VPt on BAs(001) by ML-r2SCAN with HSE06 band edges (remark: this method failed a lab check) => electron Schottky barrier 1.3 eV
amorphous (In₂O₃)₀.₆₇(Ga₂O₃)₀.₃₃ by ML-r2SCAN meta-GGA (remark: a learned potential made the glass) => static dielectric constant ε_0 15
SiGe with a Si₀.₈Ti₀.₂O₁.₄₅N₀.₃₆ overlayer by ML-r2SCAN with hybrid band edges (remark: a learned potential made the glass; this method failed a lab check) => conduction band offset (barrier for electrons) 1.8 eV
Cmcm LaRh(010) on Pnma Sr3SiO(010) by ML-r2SCAN+rVV10 with HSE06 band edges (remark: this method failed a lab check) => electron Schottky barrier 0.6 eV